Surrogate-model predictions

Calculations on the (Y_Ga + H_i) complex in gallium nitride (GaN) with surrogate HSE06 yield a complex binding energy (neutral defects, isolated defects minus complex) of 0.54 eV. Calculations on the (Mg_Ge + S_O) complex in rutile germanium dioxide [P42/mnm] with surrogate HSE06 yield a complex binding energy (Fermi energy at the conduction band edge, isolated defects minus complex) of 0.17 eV. Calculations on the (Ga_Ge + Re_Ge) complex in germanium (Ge) with ML-estimated HSE06 yield a complex binding energy (Fermi energy at the valence band edge, isolated defects minus complex) of 1.05 eV. Calculations on P on Si's site next to interstitial vanadium (V, which isn't a vacancy) in zinc-blende SiGe [F-43m] (an ordered alloy) with ML-estimated HSE06 yield a complex binding energy ((P_Si–vanadium_i)^0 formed from P_Si^1+ + vanadium_i^0 + e⁻, isolated defects minus complex) of 0.51 eV. With ML-predicted HSE06, we obtain for the (F_i + Mn_i) complex in zircon (ZrSiO4) a complex binding energy (neutral defects, isolated defects minus complex) of 3.77 eV. With ML-estimated HSE06, we obtain for Ca on Sn's site next to interstitial Na in rutile SnO2 [P42/mnm] a complex binding energy ((Ca_Sn–Na_i)^1+ formed from Ca_Sn^0 + Na_i^1+, isolated defects minus complex) of 0.51 eV. With ML-HSE06, we obtain for the (Sr_Ca + Sr_Ca) complex in fluorite calcium fluoride a complex binding energy ((Sr_Ca–Sr_Ca)^1+ formed from Sr_Ca^0 + Sr_Ca^1+, isolated defects minus complex) of 0.26 eV. With estimated HSE06, we obtain for the (Al_Zr + Cu_Hf) complex in HZO (HfZrO4) [Pc] (compositionally ordered alloy) a complex binding energy ((Al_Zr–Cu_Hf)^0 formed from Al_Zr^0 + Cu_Hf^0, isolated defects minus complex) of 1.23 eV. With estimated HSE06, we obtain for the (La_Hf + K_i) complex in monoclinic hafnium oxide a complex binding energy (neutral defects, isolated defects minus complex) of 5.21 eV. Calculations on the (Cd_Ga + Fe_Ga) complex in beta-gallium oxide with surrogate HSE06 yield a complex binding energy ((Cd_Ga–Fe_Ga)^1- formed from Cd_Ga^1- + Fe_Ga^0, isolated defects minus complex) of 0.05 eV. With ML-predicted HSE06, we obtain for the (F_Te + Va_Te) complex in zinc telluride (ZnTe) a complex binding energy ((F_Te–Va_Te)^1- formed from F_Te^1- + Va_Te^0, isolated defects minus complex) of 0.5 eV. Calculations on the (Ba_Mg + Va_O) complex in magnesium oxide (MgO) with ML-predicted HSE06 yield a complex binding energy ((Ba_Mg–Va_O)^1+ formed from Ba_Mg^0 + Va_O^1+, isolated defects minus complex) of 1.13 eV. Calculations on the (S_O + Y_Zr) complex in monoclinic zirconia with estimated HSE06 yield a complex binding energy ((S_O–Y_Zr)^1- formed from S_O^0 + Y_Zr^1-, isolated defects minus complex) of 0.16 eV. Calculations on the (C_Si + S_N) complex in β-silicon nitride with ML-estimated HSE06 yield a complex binding energy ((C_Si–S_N)^1+ formed from C_Si^0 + S_N^1+, isolated defects minus complex) of 1.84 eV. With estimated HSE06, we obtain for the (Ag_Si + K_i) complex in alpha-quartz silica [P3221] a complex binding energy ((Ag_Si–K_i)^2- formed from Ag_Si^3- + K_i^1+, isolated defects minus complex) of 3.17 eV. With ML-predicted HSE06, we obtain for the (Cd_Ga + O_As) complex in gallium arsenide (GaAs) a complex binding energy (Fermi energy at the conduction band edge, isolated defects minus complex) of 0.32 eV. Calculations on the (F_O + O_i) complex in anatase (titanium dioxide) with surrogate HSE06 yield a complex binding energy ((F_O–O_i)^1- formed from F_O^1+ + O_i^2-, isolated defects minus complex) of 0.72 eV. Calculations on the (F_Si + Va_C) complex in 3C-silicon carbide with surrogate HSE06 yield a complex binding energy (neutral defects, isolated defects minus complex) of 3.82 eV. Calculations on the (As_Al + Lu_Al) complex in corundum (alumina) with ML-HSE06 yield a complex binding energy ((As_Al–Lu_Al)^0 formed from As_Al^0 + Lu_Al^0, isolated defects minus complex) of 0.22 eV. Calculations on the (Ag_Zn + C_O) complex in zinc oxide (ZnO) with estimated HSE06 yield a complex binding energy (Fermi energy at mid-gap, isolated defects minus complex) of 1.35 eV. Calculations on the (Li_Ga + Va_Ga) complex in gallium phosphide (GaP) with surrogate HSE06 yield a complex binding energy (Fermi energy at mid-gap, isolated defects minus complex) of -0.34 eV. With ML-estimated HSE06, we obtain for Ag on Ce's site next to a vacancy of O in ceria (CeO2) [Fm-3m] a complex binding energy ((Ag_Ce–Va_O)^1+ formed from Ag_Ce^1- + Va_O^2+, isolated defects minus complex) of 1.17 eV. Calculations on Zn on In's site next to interstitial Na in CuAu-I ordered InGaAs2 [P-4m2] (an ordered alloy) with ML-predicted HSE06 yield a complex binding energy (neutral defects, isolated defects minus complex) of 0.99 eV. Calculations on the (Ca_In + Ca_In) complex in bixbyite indium oxide [Ia-3] with ML-estimated HSE06 yield a complex binding energy (neutral defects, isolated defects minus complex) of 0.9 eV.